* amorphous Lu51Ge49 oxide: ML-r2SCAN with HSE06's shift (remark: a learned potential made the glass; this method failed a lab check) estimated Tauc gap 4.61 eV
* amorphous Fe73W27 oxide: ML-r2SCAN with HSE06's shift (remark: a learned potential made the glass; this method failed a lab check) estimated Tauc gap 3.93 eV
* melt-quenched amorphous gallium-arsenic-selenium (37 at.% Ga, 23 at.% As and 40 at.% Se): ML-r2SCAN with HSE06's shift (remark: a learned potential made the glass; this method failed a lab check) estimated Tauc gap 1.43 eV
* amorphous Si26As19Te26Se29: ML-r2SCAN with HSE06's shift (remark: a learned potential made the glass; this method failed a lab check) estimated Tauc gap 1.44 eV